Estimates, from a fitted model

Table. ML-estimated Debye temperature θ_D [K].
AgSe2 | 186
Bi0.6Sb0.4 | 145
Si5Re3Cl2 | 386
TbAlPt | 233
BaSiAu (space group Pnma) | 206
LiNi3 | 414
Cd0.88Co1.12 | 274
AlSe | 243
Na2NiBr4 | 186
HfMoTa | 265
NaSi2As2 | 286
DyGe2Ru2 (space group I4/mmm) | 295
GeOs0.97Ru0.03 | 280
Mo5P2.26B0.74 | 478
Ag2Co | 252
Cr2GeN | 486
Eu3Ge4S3 (space group I-43d) | 264
CdPRb | 226
Ti2CuO4 | 542
Ti0.02Yb0.98In4Pt | 197
Er(Sb3Ir)4 | 248
LiIn2Ga4 | 225
Lu3In3Au7 (space group P63/m) | 167
YbMg | 195